Surrogate-model predictions

{"formula": "HfSi2 (010) deposited on Cs2SnCl6 (111)", "xc": "estimated r2SCAN+rVV10", "remark": "this method failed a lab check: work of separation", "work of separation [J/m²]": 1.7}